Estimated by a model fitted to DFT

1. Im-3m Cs(100) on P4/mmm TaRu(101): ML-estimated r2SCAN+rVV10 work of separation per unit area 1.04 J/m^2
2. film of Pt(111) on RuGa$_{2}$(010): ML-estimated r2SCAN+rVV10 (remark: this method failed a lab check: work of separation) work of separation per unit area 3.94 J/m^2
3. film of Co$_{2}$MnAl(111) on TiSi$_{2}$(001) (Fddd): ML-estimated r2SCAN+rVV10 work of separation per unit area 4.33 J/m^2
4. Cmcm Pd3Te2(010) on P-6m2 WN(10-10): ML-estimated r2SCAN+rVV10 work of separation per unit area 1.19 J/m^2
5. film of LiI(100) on Ba$_{3}$As$_{2}$O$_{8}$(0001): ML-estimated r2SCAN+rVV10 work of separation per unit area 0.31 J/m^2
6. C2/m Ni3Sn4(100) on Cmcm Ta3N5(001): ML-estimated r2SCAN+rVV10 (remark: this method failed a lab check: work of separation) work of separation per unit area 2.22 J/m^2
7. film of MgAu(110) on tetragonal BaTiO$_{3}$(110): ML-estimated r2SCAN+rVV10 (remark: this method failed a lab check: work of separation) work of separation per unit area 1.15 J/m^2
8. film of NiSi$_{2}$(111) on Ta$_{2}$Ni(110): ML-estimated r2SCAN+rVV10 work of separation per unit area 4.51 J/m^2
9. film of Nb(100) on YZn(111): ML-estimated r2SCAN+rVV10 work of separation per unit area 3 J/m^2
10. film of Dy(10-10) on LiF(100): ML-estimated r2SCAN+rVV10 (remark: this method failed a lab check: work of separation) work of separation per unit area 0.55 J/m^2
11. film of Y$_{2}$C(0001) on Na$_{3}$OCl(100): ML-estimated r2SCAN+rVV10 (remark: this method failed a lab check: work of separation) work of separation per unit area 1.58 J/m^2
12. P4/nmm TaMoN(001) on Ima2 Ba2In2O5(100): ML-estimated r2SCAN+rVV10 (remark: this method failed a lab check: work of separation) work of separation per unit area 2.2 J/m^2
13. Au(001) on MoB2(01−12) (rhombohedral MoB2 structure): ML-estimated r2SCAN+rVV10 (remark: this method has passed no lab check, and failed one on pairs that react) interface separation energy 2.95 J/m^2
14. P63/mmc LaSeF(10-10) on Fm-3m RbH(100): ML-estimated r2SCAN+rVV10 work of separation per unit area 0.53 J/m^2
15. film of Ti$_{2}$O$_{3}$(0001) on KCl(100): ML-estimated r2SCAN+rVV10 (remark: this method failed a lab check: work of separation) work of separation per unit area 0.7 J/m^2
16. P63/mmc Nd(0001) on P63/m Ti3Se4(10-10): ML-estimated r2SCAN+rVV10 work of separation per unit area 2.01 J/m^2